At the ML-r²SCAN with HSE06 band edges level, Au on P's site in Mg3P2 [Ia-3] (in the growth that favours it most) (remark: further charges may be stable) shows an E_form (E_F at midgap) of 1.71 eV.
At the ML-DFT (r2SCAN) level, a ScCoC(10-12) slab [P6_3/mmc, No. 194] shows a work function of 3.63 eV.
According to ML-r²SCAN with HSE06 band edges, As on Se's site in Zn2SeS [R3m] (remark: further charges may be stable) has an ε(0/-) − E_v of 0.71 eV.
According to ML-r²SCAN+rVV10 with HSE06 band edges, Sb2S3(100) contacted by Ti2O(0001) (remark: this method failed a lab check) has a Schottky barrier Φ_n of 0.78 eV.
According to ML-DFT (r2SCAN), La2Se2S [C2/m, No. 12] has an electron band mass of 0.70 m_0.
According to ML-r²SCAN+rVV10, SrOsAs2 [Pnma] has a ħω_p of 2.11 eV.
According to ML-r²SCAN+U+rVV10, SnGaF7 [C222_1, No. 20] has an enthalpy of formation of -2.75 eV atom⁻¹.
According to ML-DFT (r2SCAN), a Li3YIn4(111) slab [Fmm2, No. 42] has a fluorine adsorption energy calculated with the r²SCAN functional of -2.47 eV.